A fitted model's guesses for possibly hypothetical materials (not first-principles results):

1. amorphous Y$_{0.52}$Ta$_{0.48}$O$_{1.183}$N$_{0.531}$: ML-r²SCAN with HSE06's shift (remark: a learned potential made the glass; this method failed a lab check) predicted Tauc gap 3.65 eV
2. trigonal La$_{2}$O$_{2}$S(0001)/monoclinic MgWO$_{4}$(010) interface: ML-r²SCAN+rVV10 (remark: this method failed a lab check) work of separation per unit area 0.91 J/m2
3. NaNbO3/SrTiO3 on SrTiO3(001): an ML model of a dielectric-dependent hybrid + spin-orbit coupling (remark: this method failed a lab check) E$_{c}$(SrTiO$_{3}$) - E$_{c}$(NaNbO$_{3}$) 0.36 eV
4. Tm3ScS6 (space group C2/m), interstitial Tm: ML-r²SCAN with HSE06 band edges (remark: further charges may be stable; 4f levels left out) trap level E$_{t}$ − E$_{v}$ (0/+) 2.20 eV